Surrogate-model predictions

ML-hybrid DFT (HSE06) run on monoclinic hafnium dioxide, complex formed by Si replacing Hf and Cd replacing Hf (SiHf–CdHf) (remark: shallow levels aren't counted) finished: (1+/0) level's depth below the conduction band minimum = 5.12 eV
ML-DFT (r2SCAN) run on wurtzite zinc(II) oxide [#186], Zn-vacancy-assisted migration of Zn-site Lu, -1 charge state finished: migration barrier = 1.34 eV
surrogate hybrid DFT (HSE06) run on Al2O3 [C2/m], Se migration by the vacancy mechanism, θ-phase, on O's site, paired with a vacancy of O, charge +2 finished: migration barrier = 2.61 eV
estimated hybrid DFT (HSE06) run on YOF [R-3m], S migration by the interstitial mechanism, rhombohedral, charge +2 finished: migration barrier = 1.52 eV